# Values estimated by a neural network (not simulated directly)

Calculations on HfTiNiBi₂Pd in F4̄3m with ML-r2SCAN+rVV10 yield a K0 of 122 GPa.

With ML-r2SCAN meta-GGA, we obtain for LiLuGe in F4̄3m a K0 of 55 GPa.